Surrogate-model predictions

We ran ML-predicted HSE06 on Ti on Si's site next to interstitial Ni in 4H-SiC (remark: shallow levels aren't counted) and found that its transition level above valence band (+2/+1) is 0.15 eV.